{"formula": "larsenite (PbZnSiO4)", "case": "(110) surface plane, from the bulk band edges", "xc": "ML-DFT-HSE06", "E_vac − E_VBM [eV]": 7.3}
{"formula": "Sc12TiSn2HgPd2O3", "sg": "Cmcm", "xc": "ML-DFT-HSE06", "estimated VBM–CBM gap [eV]": 0.0}
{"formula": "LiBN glass (atomic ratio Li:B:N = 50:34:16, ρ = 1.956 g/cm³)", "xc": "ML-r2SCAN+rVV10", "remark": "a learned potential made the glass", "formation energy relative to the pure elements [eV/atom]": -0.5}
{"formula": "Sc4V4SnGe3", "sg": "Amm2", "xc": "ML-DFT-PBEsol", "room-temperature resistivity [μΩ·cm]": 131}
{"formula": "Cu3Au(111) on a Mg-terminated KMgF3(001) substrate", "xc": "ML-r2SCAN+rVV10 with HSE06 band edges", "n-type SBH [eV]": 4.9}
{"formula": "Er3Zn3Ga9Ag4", "sg": "Immm", "xc": "ML-DFT-r2SCAN", "bulk modulus B [GPa]": 89}
{"formula": "Y2C on H-terminated diamond(111)", "xc": "ML-DFT-r2SCAN", "specific interface energy γ_i [J/m²]": 0.0}
{"formula": "Ni2AsSe2", "sg": "P6_3/mmc", "case": "neutral As vacancy, in the arsenic-rich limit", "xc": "ML-r2SCAN+rVV10", "formation enthalpy [eV]": 2.3}
{"formula": "amorphous Sn42In39Ga19 oxide", "xc": "ML-r2SCAN+rVV10", "remark": "a learned potential made the glass", "ρ [g/cm3]": 6.5}
{"formula": "largely disordered Ta3Ru/ZrO2 interface, with 2 O/nm² at the interface", "xc": "ML-DFT-r2SCAN", "remark": "a learned potential made the glass; this method failed a lab check", "effective work function of the metal on the dielectric [eV]": 3.8}
{"formula": "HfTiO4", "sg": "P2_1/c", "case": "(211) surface plane", "xc": "ML-DFT-r2SCAN", "surface energy per unit area [J/m²]": 1.2}
{"formula": "YCo2Sn2", "sg": "P2_1/m", "case": "(10-1) surface plane", "xc": "ML-DFT-r2SCAN", "surface energy per unit area [J/m²]": 1.1}